Properties predicted by machine learning for materials that may not exist

ML-r2SCAN+rVV10 run on ordered Cs1.5Li0.5US3 [C2/m, monoclinic] finished: elastic constant C11 = 63 GPa
ML-r²SCAN run on Ca7LaGa12Si4Pt16 [P-4m2, tetragonal] finished: elastic constant C11 = 178 GPa
ML-r²SCAN run on Cu4Zn11Nb15La6 [Pc, monoclinic] finished: elastic constant C11 = 154 GPa
ML-r²SCAN run on Zn4Ru3P2 [P-62m, hexagonal] finished: elastic constant C11 = 283 GPa
ML-r2SCAN+U run on CrGeF4 [C2/c, monoclinic] finished: elastic constant C11 = 49 GPa
ML-r2SCAN+rVV10 run on AlAg2SiSe4 [Pmn21, orthorhombic] finished: elastic constant C11 = 81 GPa
ML-r2SCAN and HSE06 run on La3MnGaS7 [P63] finished: elastic constant C11 = 104 GPa
ML-r²SCAN run on Li5Mn4Sn [P4/mmm] finished: elastic constant C11 = 65 GPa
ML-r²SCAN run on Zn5Co6Fe [Cmmm, orthorhombic] finished: elastic constant C11 = 277 GPa
ML-r²SCAN run on Ge2CuSn6 [Cmmm, orthorhombic] finished: elastic constant C11 = 88 GPa
ML-r²SCAN run on Ni2YAu [C2/c] finished: elastic constant C11 = 203 GPa
ML-r²SCAN run on Zr5B4 [Pnma, orthorhombic] finished: elastic constant C11 = 290 GPa